Machine-learning estimates, not calculations

[surrogate HSE06] CuAu-I ordered In₀.₅Ga₀.₅As (space group P4̄m2, no. 115), La_In–Cu_Ga pair, ordered mixed crystal (remark: shallow levels aren't counted): transition level below conduction band (0/-1) = 0.52 eV
[estimated HSE06] diamond-cubic Ge (space group Fd-3m), In on Ge's site next to interstitial Fe (remark: shallow levels aren't counted): transition level below conduction band (+1/0) = 0.73 eV
[surrogate HSE06] HfZrO4 (space group Pc), Sr on Zr's site next to interstitial Na, an ordered alloy (remark: shallow levels aren't counted): transition level below conduction band (-1/-3) = 0.13 eV
[surrogate HSE06] monoclinic ZrO2 (space group P21/c), vacancy of O next to interstitial Na (remark: shallow levels aren't counted): transition level below conduction band (+1/0) = 0.61 eV
[ML-estimated HSE06] diamond cubic Si (space group Fd-3m), Mo on Si's site next to interstitial Co (remark: shallow levels aren't counted): transition level below conduction band (+2/+1) = 0.89 eV
[ML-estimated HSE06] monoclinic hafnia (space group P2₁/c, no. 14), vanadium at an interstitial site next to a Ti-for-Hf substitution (remark: shallow levels aren't counted): transition level below conduction band (0/-1) = 1.43 eV
[surrogate HSE06] cubic Y2O3 (space group Ia-3), S on O's site next to interstitial H (remark: shallow levels aren't counted): transition level below conduction band (+5/+3) = 5.05 eV
[estimated HSE06] beta-gallium(III) oxide (space group C2/m, no. 12), Nb_Ga–Be_Ga pair (remark: shallow levels aren't counted): transition level below conduction band (+2/+1) = 3.85 eV
[estimated HSE06] 2H-tungsten disulphide (space group P6₃/mmc, no. 194), V_S–Li_W pair (remark: shallow levels aren't counted): transition level below conduction band (-1/-2) = 0.53 eV
[ML-HSE06] h-boron nitride (space group P6₃/mmc, no. 194), Zr_B–Si_N pair (remark: shallow levels aren't counted): transition level below conduction band (+1/0) = 3.67 eV
[ML-estimated HSE06] zinc-blende ZnS (space group F-43m), C on Zn's site next to a vacancy of Zn (remark: shallow levels aren't counted): transition level below conduction band (+2/0) = 3.05 eV
[ML-predicted HSE06] beta-Si3N4 (space group P63/m), Li on Si's site next to P on Si's site (remark: shallow levels aren't counted): transition level below conduction band (-2/-4) = 0.37 eV